Machine-learning estimates, not calculations

wurtzite GaN, F on the N site next to Sr replacing a Ga atom by ML-HSE06 (remark: shallow levels aren't counted) -> energy of the +1/-1 transition above the valence band top 3.04 eV
diamond (C), complex of substitutional Li on the C site and Al at a site normally held by C at nearest-neighbour separation by ML-predicted HSE06 -> binding energy (positive if they attract) (Fermi level at the valence band's top) 4.64 eV
4H-SiC, P_Si-Co_i complex by surrogate HSE06 (remark: shallow levels aren't counted) -> +2/+1 thermodynamic level (from VBM) 1.8 eV
theta-Al2O3 (C2/m), K interstitial and the Ni-on-Al substitution side by side by ML-estimated HSE06 -> binding energy of the complex formed via Ni_Al(-2) + K_i(+1) → Ni_Al–K_i(-1) 1.63 eV
HfO2, N atom at an interstitial site in charge state -1, polar orthorhombic by ML-estimated r2SCAN -> long-range migration barrier 0.86 eV
CaF2, Pd interstitial carrying total charge +1, fluorite-type by ML-predicted r2SCAN -> migration barrier 1.62 eV
α-quartz SiO2, 1NN complex of Al on the Si sublattice with Lu substituting for Si by ML-predicted HSE06 (remark: shallow levels aren't counted) -> transition level above valence band (0/-1) 1.76 eV
crystalline InGaZnO4, with Ga and Zn ordered in rows, S in place of one O atom next to a missing O atom by ML-predicted HSE06 -> binding energy (positive if they attract) (S_O(+2) + v_O(+2) → S_O–v_O(+4)) -0.45 eV
monoclinic ZrO2, K substituting for Zr directly beside N at a site normally held by O by surrogate HSE06 -> fixed-charge binding energy for K_Zr(-3) + N_O(+2) → K_Zr–N_O(-1) 2.26 eV
wurtzite AlN, complex of substitutional Ba on the Al sublattice and a N vacancy by surrogate HSE06 -> binding energy associated with Ba_Al(-1) + v_N(0) → Ba_Al–v_N(-1) 2.2 eV
rutile GeO2, B on the Ge site beside an Al atom occupying a Ge site by ML-predicted HSE06 -> energy lowering upon pairing, Al_Ge(-1) + B_Ge(0) → Al_Ge–B_Ge(-1) 0.29 eV
Si3N4 (P63/m), interstitial Hf diffusion, β-phase, charge +4 by ML-estimated HSE06 -> activation energy for migration 0.73 eV
anatase TiO2, complex of an extra, interstitial chromium atom and a hydrogen interstitial by estimated HSE06 -> binding energy (positive if they attract) (Cr_i(+6) + H_i(+1) → Cr_i–H_i(+7)) -0.38 eV
tetragonal SrTiO3 (I4/mcm), Lu at a site normally held by Sr immediately neighbouring Sb substituting for Ti by estimated HSE06 -> stabilization energy of the pair in Lu_Sr(+1) + Sb_Ti(+1) → Lu_Sr–Sb_Ti(+2) -0.13 eV
Hf0.5Zr0.5O2 in hafnia's polar orthorhombic form, with Hf and Zr in alternate (001) planes, nearest-neighbor pair of a Ta_Hf substitution and S in place of one O atom by ML-predicted HSE06 (remark: shallow levels aren't counted) -> -1/-3 charge-state transition energy above the VBM 5.05 eV
β-Ga2O3, Y occupying one Ga site directly beside the F-on-O substitution by estimated HSE06 -> E_B (neutral) 0.16 eV
Ag (Fm-3m), Zn on Ag moving with a neighbouring V_Ag, fcc by ML-r2SCAN -> kinetic barrier to long-range diffusion 0.59 eV
bulk 2H-MoS2, Fe on Mo's site next to O on S's site by surrogate HSE06 -> equilibrium binding energy at mid-gap 0.01 eV
Si, Pd_i, q = +1, diamond-cubic by estimated HSE06 -> migration energy 0.23 eV